amorphous La49Si47Te4 oxide | ML-r2SCAN+rVV10 (remark: a learned potential made the glass) | Young's modulus: 74 GPa
NiH6C4O6 (space group P21/c, monoclinic) | ML-HSE06 | electronic permittivity: 2.62
Al0.125Ga0.875Sb/InAs0.9375Sb0.0625 on InP(001) | ML-HSE06 with spin–orbit coupling (remark: this method failed a lab check) | electron barrier from the first layer into the second: -1.06 eV
Cs3Sc4Mo8O28 (space group Cmmm, orthorhombic) | ML-r2SCAN | phonon-limited resistivity at 300 K: 57 μΩ cm